{"formula": "Ti₂AsPRh₄", "sg": "P3m1", "case": "(0001) surface plane", "xc": "ML-r²SCAN", "work function Φ [eV]": 4.98}
{"formula": "Ti₆WFe₅", "sg": "Immm", "case": "(110) surface plane", "xc": "ML-r²SCAN", "work function Φ [eV]": 4.04}
{"formula": "Ba₂Mg₂Pt₆Au₉", "sg": "Pmma", "case": "(012) surface plane", "xc": "ML-r²SCAN", "work function Φ [eV]": 4.21}
{"formula": "Sc₅O₅N", "sg": "Cm", "case": "(021) surface plane", "xc": "ML-r²SCAN", "work function Φ [eV]": 2.50}
{"formula": "Nd₂AgP₂O", "sg": "C2/m", "case": "(311) surface plane", "xc": "ML-r²SCAN", "work function Φ [eV]": 3.70}
{"formula": "Ta₄MoZn", "sg": "P4/mmm", "case": "(116) surface plane", "xc": "ML-r²SCAN", "work function Φ [eV]": 4.21}
{"formula": "TiNbZn₆", "sg": "P4/mmm", "case": "(102) surface plane", "xc": "ML-r²SCAN", "work function Φ [eV]": 4.19}
{"formula": "NbGeTe₃I", "sg": "C2/m", "case": "(401̄) surface plane", "xc": "ML-r2SCAN+rVV10", "work function Φ [eV]": 4.99}
{"formula": "Sc₄TeO₃", "sg": "R3̄m", "case": "(011̄5) surface plane", "xc": "ML-r²SCAN", "work function Φ [eV]": 2.98}
{"formula": "Pd₂Pt₅Au₂", "sg": "Cmmm", "case": "(001) surface plane", "xc": "ML-r²SCAN", "work function Φ [eV]": 5.23}
{"formula": "TiZr₇", "sg": "Immm", "case": "(121) surface plane", "xc": "ML-r²SCAN", "work function Φ [eV]": 3.65}
{"formula": "Cr₁₂BP₃", "sg": "P1", "case": "(100) surface plane", "xc": "ML-r²SCAN", "work function Φ [eV]": 4.16}